Rough figures, taken from calculations and perturbed at random

A complex of C at an O site and substitutional Y on the Hf sublattice in HfO2 (Pca21) was studied in approximate HSE06 (remark: the host may rearrange around C_O–Y_Hf(+3); the host may rearrange around C_O(+4)), where its defect-pair binding energy for C_O(+4) + Y_Hf(-1) → C_O–Y_Hf(+3) equals 0.64 eV.